Neural-network predictions for materials that may not exist:

LiTa(BO3)2 (P-1, no. 2) was studied in ML-r2SCAN+U, where its CBM effective mass equals 2.46 m_0. A neutral I vacancy defect (VI) in BaGa2I6 (R3, no. 146) (under iodine-rich conditions) was studied in ML-r2SCAN+rVV10, where its E_form equals 1.99 eV. Within ML-HSE06, Li3AgTa2Sb2O12 (Pn-3, no. 201) is found to have an optical dielectric constant of 4.09. Within ML-r²SCAN, the AlGaAs2 (001)/Rh2P interface is found to have a specific interfacial energy of 0.99 J/m².